Values estimated by a neural network for real and hypothetical materials.

ML-r²SCAN with HSE06 band edges predicts that Al on Mg's site in BiMgVO5 (P21/c) (in the growth that favours it most) (remark: further charges may be stable) has a defect formation energy E^f for a mid-gap Fermi level of -0.27 eV.

ML-r²SCAN+rVV10 with HSE06 band edges predicts that a zinc-on-germanium antisite in Ag2GeTe4Zn (I-4) (at the chemical potential limit most favorable to the defect) (remark: further charges may be stable) has a defect formation energy E^f for a mid-gap Fermi level of 0.75 eV.

ML-r²SCAN with HSE06 band edges predicts that Li on Mg's site in MgBeTe2 (I-42d) (in the growth that favours it most) (remark: further charges may be stable) has a defect formation energy E^f for a mid-gap Fermi level of -0.17 eV.

ML-r²SCAN with HSE06 band edges predicts that a tungsten atom occupying a phosphorus lattice site in BiO4P (P21/c) (at the chemical potential limit most favorable to the defect) (remark: further charges may be stable) has a defect formation energy E^f for a mid-gap Fermi level of 0.67 eV.

ML-r²SCAN with HSE06 band edges gives a magnesium self-interstitial in AlMg2O5Sc (Cmcm) (at the chemical potential limit most favorable to the defect) (remark: further charges may be stable) a defect formation energy E^f for a mid-gap Fermi level of 0.93 eV.

an ML model of the study of a defect (r²SCAN+rVV10, against HSE06's band edges) predicts that hydrogen in an interstitial position in chalcopyrite AlCuTe2 (remark: further charges may be stable) has a defect formation energy E_f (E_F at midgap, most favorable chemical potentials) of 1.26 eV.

ML-r²SCAN with HSE06 band edges gives an oxygen self-interstitial in Cr2O8RbTl (P-3) (at the chemical potential limit most favorable to the defect) (remark: further charges may be stable) a defect formation energy E^f for a mid-gap Fermi level of 2.00 eV.

ML-r²SCAN+rVV10 with HSE06 band edges gives Ga on Rh's site in RhGaTeS (Cc) (in the growth that favours it most) (remark: further charges may be stable) a defect formation energy E^f for a mid-gap Fermi level of 1.28 eV.

ML-r²SCAN+rVV10 with HSE06 band edges gives an indium self-interstitial in In2PdSe6Si (P1) (at the chemical potential limit most favorable to the defect) (remark: further charges may be stable) a defect formation energy E^f for a mid-gap Fermi level of 1.70 eV.

an ML model of the study of a defect (r²SCAN, against HSE06's band edges) gives La on Ca's site in Ca4HfZr3S12 (R3) (remark: further charges may be stable) a defect formation energy E_f (E_F at midgap, most favorable chemical potentials) of -0.61 eV.

ML-r²SCAN with HSE06 band edges predicts that a sulfur atom occupying a fluorine lattice site in BaFSbZn (P4/nmm) (at the chemical potential limit most favorable to the defect) (remark: further charges may be stable) has a defect formation energy E^f for a mid-gap Fermi level of 1.91 eV.

ML-r²SCAN with HSE06 band edges predicts that Li on Cd's site in PbCd2HfO6 (P21/c) (in the growth that favours it most) (remark: further charges may be stable) has a defect formation energy E^f for a mid-gap Fermi level of 1.31 eV.

ML-r²SCAN+rVV10 with HSE06 band edges gives an arsenic vacancy in Al2As9Ga7 (Cmmm) (at the chemical potential limit most favorable to the defect) (remark: further charges may be stable) a defect formation energy E^f for a mid-gap Fermi level of 2.61 eV.

an ML model of the study of a defect (r²SCAN, against HSE06's band edges) predicts that Al on Hf's site in HfO2 (Pnma) (remark: further charges may be stable) has a defect formation energy E_f (E_F at midgap, most favorable chemical potentials) of 1.74 eV.

an ML model of the study of a defect (r²SCAN, against HSE06's band edges) predicts that hydrogen in an interstitial position in O7Sc2Si2 (Fd-3m) (remark: further charges may be stable) has a defect formation energy E_f (E_F at midgap, most favorable chemical potentials) of 1.81 eV.

an ML model of the study of a defect (r²SCAN, against HSE06's band edges) predicts that hydrogen in an interstitial position in Cu3O5Si (Pna21) (remark: further charges may be stable) has a defect formation energy E_f (E_F at midgap, most favorable chemical potentials) of 0.83 eV.

ML-r²SCAN with HSE06 band edges gives Na on La's site in LaTlO3 (Pnma) (in the growth that favours it most) (remark: further charges may be stable) a defect formation energy E^f for a mid-gap Fermi level of 1.93 eV.

an ML model of the study of a defect (r²SCAN+rVV10, against HSE06's band edges) gives fluorine in an interstitial position in Ag2GeSSe2 (Cmc21) (remark: further charges may be stable) a defect formation energy E_f (E_F at midgap, most favorable chemical potentials) of 0.70 eV.

ML-r²SCAN with HSE06 band edges predicts that As on Se's site in Cu2InBSe4 (I-4) (in the growth that favours it most) (remark: further charges may be stable) has a defect formation energy E^f for a mid-gap Fermi level of 0.74 eV.

ML-r²SCAN with HSE06 band edges gives an oxygen self-interstitial in MgO2Sr (Cmcm) (at the chemical potential limit most favorable to the defect) (remark: further charges may be stable) a defect formation energy E^f for a mid-gap Fermi level of 1.61 eV.

ML-r²SCAN with HSE06 band edges gives Zn on Si's site in Ti2Pt2SnSi (Pm) (in the growth that favours it most) (remark: further charges may be stable) a defect formation energy E^f for a mid-gap Fermi level of 0.54 eV.

ML-r²SCAN with HSE06 band edges predicts that rhodium in an interstitial position in B2FGdO4 (P32) (at the chemical potential limit most favorable to the defect) (remark: further charges may be stable) has a defect formation energy E^f for a mid-gap Fermi level of 5.05 eV.

ML-r²SCAN with HSE06 band edges predicts that an indium atom occupying a cadmium lattice site in ordered Cd0.5Mg0.5Se (P-4m2) (at the chemical potential limit most favorable to the defect) (remark: further charges may be stable) has a defect formation energy E^f for a mid-gap Fermi level of -0.33 eV.

an ML model of the study of a defect (r²SCAN+rVV10, against HSE06's band edges) gives interstitial H in GaS (C2/m) (remark: further charges may be stable) a defect formation energy E_f (E_F at midgap, most favorable chemical potentials) of 1.72 eV.

an ML model of the study of a defect (r²SCAN, against HSE06's band edges) predicts that hydrogen in an interstitial position in SZn (P63mc) (remark: further charges may be stable) has a defect formation energy E_f (E_F at midgap, most favorable chemical potentials) of 2.19 eV.

ML-r²SCAN with HSE06 band edges predicts that a magnesium atom occupying an aluminum lattice site in Al2S14SiY6 (P3) (at the chemical potential limit most favorable to the defect) (remark: further charges may be stable) has a defect formation energy E^f for a mid-gap Fermi level of 0.20 eV.

ML-r²SCAN with HSE06 band edges gives a carbon atom occupying a selenium lattice site in BeSe4Zn3 (I-42m) (at the chemical potential limit most favorable to the defect) (remark: further charges may be stable) a defect formation energy E^f for a mid-gap Fermi level of 3.27 eV.

an ML model of the study of a defect (r²SCAN, against HSE06's band edges) predicts that S on N's site in SrLaTi2O5N (P21) (remark: further charges may be stable) has a defect formation energy E_f (E_F at midgap, most favorable chemical potentials) of 1.20 eV.

ML-r²SCAN+rVV10 with HSE06 band edges gives Sb on Al's site in InAlSb2 (R3m) (in the growth that favours it most) (remark: further charges may be stable) a defect formation energy E^f for a mid-gap Fermi level of 1.44 eV.

ML-r²SCAN with HSE06 band edges gives a fluorine atom occupying an oxygen lattice site in InO3Pr (Pnma) (at the chemical potential limit most favorable to the defect) (remark: further charges may be stable) a defect formation energy E^f for a mid-gap Fermi level of -0.07 eV.

ML-r²SCAN with HSE06 band edges gives an aluminum atom occupying a titanium lattice site in O2Ti (I41/amd) (at the chemical potential limit most favorable to the defect) (remark: further charges may be stable) a defect formation energy E^f for a mid-gap Fermi level of 0.69 eV.

ML-r²SCAN with HSE06 band edges predicts that a praseodymium atom occupying a lanthanum lattice site in La5O2PS4 (C2/m) (at the chemical potential limit most favorable to the defect) (remark: further charges may be stable) has a defect formation energy E^f for a mid-gap Fermi level of 0.06 eV.